Ga₂Ba₃As₄ (space group C2/c) | ML-r2SCAN | low-frequency dielectric constant: 19.9
BaGaSiS4 (space group P21/m), (001) surface, from the bulk band edges | ML-r²SCAN+rVV10 | VBM depth below vacuum: 4.17 eV
Y2NiRhO6 (space group P21/c) | ML-r²SCAN+U | enthalpy of formation: -2.53 eV atom⁻¹
interface of Si₀.₅₉₃₇₅Ge₀.₃₁₂₅Sn₀.₀₉₃₇₅ with Si₀.₅Ge₀.₃₇₅Sn₀.₁₂₅, strained to Si₀.₄₆₈₇₅Ge₀.₅₃₁₂₅ (001) | ML-HSE06 with spin–orbit coupling (remark: this method failed a lab check) | Ec(Si₀.₅Ge₀.₃₇₅Sn₀.₁₂₅) - Ec(Si₀.₅₉₃₇₅Ge₀.₃₁₂₅Sn₀.₀₉₃₇₅): 0.02 eV
K2Sn(AsO4)2 (space group P-3) | ML-r2SCAN | me*: 0.52 mₑ
interface of β-Al₀.₇₅In₀.₅Ga₀.₇₅O₃ with β-Al₁.₂₅Ga₀.₇₅O₃, strained to β-Al₀.₅Ga₁.₅O₃ (2̄01) | an ML model of a dielectric-dependent hybrid with spin–orbit coupling (remark: this method failed a lab check) | Ev(β-Al₀.₇₅In₀.₅Ga₀.₇₅O₃) - Ev(β-Al₁.₂₅Ga₀.₇₅O₃): 0.65 eV
amorphous Si50N25Hf17H8 at 2.429 g/cm³ | ML-r²SCAN+rVV10 (remark: a learned potential made the glass) | E: 140 GPa
In₀.₅₃Ge₀.₃₅As₀.₁₂ glass | ML-r2SCAN (remark: a learned potential made the glass) | static relative permittivity εr: 27.1